Machine-learning estimates, not calculations

Crystal, Case, Functional, Result
4H-SiC, Ga_Si-N_i pair, surrogate HSE06, binding energy when E_F lies at the conduction band's bottom -0.55 eV
ferroelectric orthorhombic HfO2, La_Hf-Fe_i pair, ML-estimated HSE06, binding energy (positive if they attract) (La_Hf(-1) + Fe_i(+3) → La_Hf–Fe_i(+2)) 0.81 eV